Formula	Symmetry	Case	Functional	Remark	Result
a-SiYTiOxNy (Si:Y:Ti = 69:20:11, O:N = 80:20)	-	-	ML-r2SCAN with HSE06's shift	a learned potential made the glass; this method failed a lab check	estimated Tauc gap 3.95 eV
Pm2Ta3P3O6	P21/c, #14	-	ML-r2SCANh	-	electronic permittivity 9.4
(0001)-oriented InSn surface	R-3m, #166	-	ML-RPBE	-	adsorption energy of CO by RPBE 0.06 eV
ZnNiFe4O8	R3m, #160	T = 300 K	ML-r2SCAN+U	-	isotopically pure lattice thermal conductivity 13.3 W/(m K)
NbVBr4Cl2O2	P-1	(-111) surface	ML-r2SCAN+rVV10	-	surface energy 0.14 J/m2
a-Ta0.66Ti0.34O2.33	-	-	ML-r2SCAN with HSE06's shift	a learned potential made the glass; this method failed a lab check	estimated Tauc gap 4.33 eV
TaTe2(20-1) [C2/m]/CdSe(10-10) [P63mc] contact	-	-	ML-r2SCAN+rVV10 with HSE06 band edges	this method failed a lab check	electron barrier 0.47 eV
Rh(001) bonded to LaScO3(100)	-	-	ML-r2SCAN+rVV10 with HSE06 band edges	-	electron barrier 2.67 eV
Ta2V7SiN3	R-3m, #166	-	ML-DFT (r2SCAN)	-	shear modulus 132 GPa
(010)-oriented Ga2SbSe surface	P212121, #19	-	ML-r2SCAN+rVV10	-	surface energy 0.52 J/m2
InBrF	P4/mbm, #127	-	ML-DFT (r2SCAN)	-	formation energy -1.66 eV/atom
Tl3Ga2Sn2As3Pb5	Pmn21, #31	-	ML-DFT (r2SCAN)	-	shear modulus 14.3 GPa